HfIn₃Ta₈ [P3m1, no. 156] by ML-r2SCAN => absorption of a small sphere in water (400 to 700 nm) 11.5 μm²/μm³
ZrZnB₂ [P4/nmm, no. 129] by ML-r2SCAN => absorption of a small sphere in water (400 to 700 nm) 13.1 μm²/μm³